Neural-network predictions for possibly hypothetical materials.

## Ta4Co4Si7 in I4/mmm, (101) surface
ML-r2SCAN results
meta-GGA (r2SCAN) adsorption energy for *O: -2.0 eV

## orthorhombic Hf2ScN (0 1 0) surface in Cmmm, #65
ML-r2SCAN results
E_surf: 1.8 J m⁻²

## CoAl(110) on top of Ti-ended Ti2SC(0001)
ML-r2SCAN+rVV10 results
remark: this method failed a lab check
work of separation (WoS): 4.5 J m⁻²

## a-Se46Ge27P19Sb8
ML-r2SCAN with HSE06's shift results
remark: a learned potential made the glass; this method failed a lab check
estimated optical gap E_opt from Tauc extrapolation: 1.1 eV

## Tl4Cr4Pb4Br3Cl21 in P4212
ML-r2SCAN+U+rVV10 results
conduction-band effective mass: 7 m0

## monoclinic TlCd2PH4Cl6 in P21, #4
ML-r2SCAN+rVV10 results
incompressibility: 16 GPa

## Al0.75Ga0.25As0.6875Sb0.3125/InP, pseudomorphic on InP(001)
ML-HSE06 with spin–orbit coupling results
remark: this method failed a lab check
barrier height for electrons going from the first layer to the second layer: -0.6 eV

## Pm-3m FeCo(110) on F-43m VFeSb(110)
ML-r2SCAN+rVV10 with HSE06 band edges results
remark: this method failed a lab check
Φ_Bn: 0.6 eV

## a-Ge37Se33Te30
an ML model of a learned potential results
mass density: 4.8 g/cc

## amorphous Al2O3 with a Sc3Os metal gate, interfacial oxygen 2 nm⁻²
ML-r2SCAN results
remark: a learned potential made the glass; this method failed a lab check
effective work function: 3.4 eV

## Ba2Pd2Be in C2/c, (100) surface
ML-r2SCAN results
work function: 2.2 eV

## CdRu on amorphous HfSiO4
ML-r2SCAN results
remark: a learned potential made the glass; this method failed a lab check
effective work function: 4.0 eV

## a-Al2O3-TiO2 (molar ratio 80.2:19.8)
ML-r2SCAN+rVV10 results
remark: a learned potential made the glass
Young's modulus of elasticity: 160 GPa

## monoclinic Ra2MnCrSb2O12 in P2/c, #13
ML-HSE06 results
estimated band-gap energy: 3.1 eV

## monoclinic ScAsO2S in P21, #4
ML-r2SCAN+D4 results
estimated band-gap energy: 2.3 eV

## Sr2La7Fe7Ge6O35 in R3m
ML-r2SCAN+U results
incompressibility: 186 GPa

## In0.1875Ga0.8125As0.5625P0.4375/Al0.6875Ga0.3125As0.5625Sb0.4375, pseudomorphic on InP(110)
ML-HSE06 with spin–orbit coupling results
remark: this method failed a lab check
barrier height for electrons going from the first layer to the second layer: 0.8 eV

## CaSb2O6(10-12) (P-31m) on a CuAlTe2(103) (I-42d) substrate
ML-r2SCAN+rVV10 results
remark: this method failed a lab check
work of interfacial separation: 1.2 J m⁻²

## AuRhO2 in R-3m, (0001) surface
ML-r2SCAN results
ionisation energy: 5.5 eV

## tetragonal Cu2PS4 in I-4, #82
ML-vdW-DF3-opt2 results
estimated band-gap energy: 0.0 eV

## monoclinic TlAlI4 in P2/c, #13
ML-HSE06 results
estimated band-gap energy: 4.0 eV

## orthorhombic Ca5Be6Ag4GeB28 in Pmn21, #31
ML-r2SCAN results
incompressibility: 157 GPa

## trigonal PbC2O6 (10-12) surface in P-31m, #162
an ML model of the study of adsorption in HSE06+D4 (starting from r2SCAN's structures) results
HSE06-D4 E_ad of H: -1.1 eV

## a-Al2O3-Y2O3-Sc2O3 (molar ratio 44:41:15)
ML-HSE06 results
remark: a learned potential made the glass
estimated band gap including tail states: 5.2 eV

## tetragonal HfCoGa2 in I4mm, #107, neutral Hf vacancy, Hf-rich
ML-r2SCAN results
energy of formation: 2.7 eV

## Cu3Au(111) on top of Hf-ended SrHfO3(010)
ML-r2SCAN+rVV10 with HSE06 band edges results
Φ_Bn: 2.7 eV

## orthorhombic CsKSnO3 in Cmcm, #63
ML-r2SCAN results
estimated band-gap energy: 2.9 eV

## monoclinic Hf2S3 in C2/c, #15
ML-HSE06 results
estimated band-gap energy: 0.0 eV

## tetragonal RbPb4LaSe6 (1 0 1) surface in I41/amd, #141
ML-r2SCAN+rVV10 results
ionisation energy: 4.5 eV

## Y2Sc4GaSi3 in P-4m2
ML-r2SCAN results
estimated band-gap energy: 0.0 eV

## a-Sb44Te34P22
ML-r2SCAN+rVV10 results
remark: a learned potential made the glass
formation energy E_f: 0.1 eV/atom

## Al79B15Si6 metallic glass
ML-r2SCAN results
remark: a learned potential made the glass
formation energy E_f: 0.1 eV/atom